Estimates for ideal, clean interfaces

Cmc21 WP2(010) on R-3m PtTe(0001); ML-predicted r2SCAN+rVV10; separation work: 0.49 J/m^2
BaSiN2 (010) [Cmce]/silicon nitride (10-10) [P6_3/m] stack; ML-predicted r2SCAN+rVV10; separation work: 2.17 J/m^2
lithium (110) [Im-3m]/4H silicon carbide (10-10) stack; ML-predicted r2SCAN+rVV10 (remark: this method failed a lab check: work of separation); separation work: 2.72 J/m^2
Ta6S (001) [C2/c]/tantalum diantimonide (001) [C2/m] stack; ML-predicted r2SCAN+rVV10; separation work: 4.33 J/m^2
TaMoN (001) [P4/nmm]/tantalum nitride (10-11) [P-6m2] stack; ML-predicted r2SCAN+rVV10; separation work: 2.83 J/m^2
nickel monosilicide (111) [Pnma]/platinum (100) [Fm-3m] stack; ML-predicted r2SCAN+rVV10; separation work: 4.82 J/m^2
P42/mnm GeO2(100) on I-42m Cu2CdSiTe4(001); ML-predicted r2SCAN+rVV10; separation work: 0.38 J/m^2
IrGe4 (10-11) [P3_121]/sodium fluoride (100) [Fm-3m] stack; ML-predicted r2SCAN+rVV10 (remark: this method failed a lab check: work of separation); separation work: 0.34 J/m^2